# Learned estimates of DFT results for possibly hypothetical materials (not calculations)

When Sr3EuCo4Te12 in Pm is calculated with ML-r2SCAN+U, the estimated band gap E_g is 0.00 eV.
We ran ML-r2SCAN on Sr3Ni2CuIn3 in P-3 and found that its estimated band gap E_g is 0.00 eV.